formula	symmetry	case	theory	remark	transition level above valence band (+1/0) [eV]
orthorhombic Ca1 O9 Ti4	Pmmn, No. 59	interstitial Ti (Ti_{i})	ML-r2SCAN with HSE06 band edges	further charges may be stable	4.31